Estimates for ideal, clean interfaces

[ML-predicted r2SCAN+rVV10] Im-3m Mo(100) on R-3c TeO3(01-12) (remark: this method failed a lab check: work of separation): W_sep = 6.14 J/m²